# A fitted model's guesses for known or invented materials

ML-DFT-r2SCAN run on tetragonal LiSiNi3Ag2 (I4/mmm, No. 139) finished: heat of formation = -0.17 eV/atom